# A fitted model's guesses for materials that may not exist (not calculations)

Crystal	Method	Remark	Ev(AlAs0.5Sb0.5) - Ev(In0.8125Al0.1875As0.8125P0.1875) [eV]
AlAs0.5Sb0.5/In0.8125Al0.1875As0.8125P0.1875 on InP(001)	ML-HSE06 + spin-orbit coupling	this method failed a lab check	0.09